These calculated values have been blurred a little, so none is exact

| compound | case | functional | E(0/+) - E_VBM [eV] |
|---|---|---|---|
| baddeleyite-type HfO2 | oxygen-site vacancy neighboring nitrogen at the oxygen position | approximate HSE | 4.42 |